formula  theory  remark  barrier height for holes going from the first layer to the second layer [eV]
junction between indium phosphide and In<sub>x</sub>Ga<sub>1−x</sub>As (x = 0.4375) (substrate: InAs(001))  ML-HSE06+SOC  this method failed a lab check  -0.43
junction between gallium antimonide and In<sub>0.6875</sub>Al<sub>0.125</sub>Ga<sub>0.1875</sub>As (substrate: InAs(001))  ML-HSE06+SOC  this method failed a lab check  0.57
junction between In<sub>0.625</sub>Al<sub>0.25</sub>Ga<sub>0.125</sub>As<sub>0.4375</sub>Sb<sub>0.5625</sub> and In<sub>0.75</sub>Al<sub>0.25</sub>As<sub>0.5625</sub>Sb<sub>0.4375</sub> (substrate: InAs(001))  ML-HSE06+SOC  this method failed a lab check  0.07
junction between gallium arsenide and gallium phosphide (substrate: GaP(001))  ML-HSE06+SOC  this method failed a lab check  0.72
junction between indium phosphide and In<sub>0.3125</sub>Al<sub>0.6875</sub>As<sub>0.9375</sub>P<sub>0.0625</sub> (substrate: Al<sub>0.25</sub>Ga<sub>0.75</sub>Sb(001))  ML-HSE06+SOC  this method failed a lab check  -0.14
junction between germanium and Si<sub>1−x</sub>Ge<sub>x</sub> (x = 0.40625) (substrate: Ge(110))  ML-HSE06+SOC  this method failed a lab check  0.36
junction between indium arsenide and magnesium sulfide (substrate: InP(110))  ML-HSE06+SOC  this method failed a lab check  2.41
junction between Al<sub>0.875</sub>Ga<sub>0.125</sub>As<sub>0.5625</sub>P<sub>0.4375</sub> and In<sub>x</sub>Al<sub>1−x</sub>P (x = 0.5) (substrate: GaAs(001))  ML-HSE06+SOC  this method failed a lab check  0.15
Si0.5Ge0.5/Si0.65625Ge0.34375 on Si(001)  ML-HSE06+SOC  this method failed a lab check  0.16
junction between In<sub>0.3125</sub>Al<sub>0.6875</sub>As<sub>0.6875</sub>Sb<sub>0.3125</sub> and aluminum arsenide (substrate: InP(110))  ML-HSE06+SOC  this method failed a lab check  0.50
junction between In<sub>x</sub>Al<sub>1−x</sub>As (x = 0.5) and In<sub>0.875</sub>Ga<sub>0.125</sub>As<sub>0.3125</sub>P<sub>0.6875</sub> (substrate: ZnS<sub>0.3125</sub>Te<sub>0.6875</sub>(110))  ML-HSE06+SOC  this method failed a lab check  -0.02
junction between In<sub>0.375</sub>Ga<sub>0.625</sub>As<sub>0.0625</sub>Sb<sub>0.9375</sub> and AlAs<sub>1−x</sub>Sb<sub>x</sub> (x = 0.875) (substrate: Al<sub>0.0625</sub>Ga<sub>0.9375</sub>Sb(001))  ML-HSE06+SOC  this method failed a lab check  0.59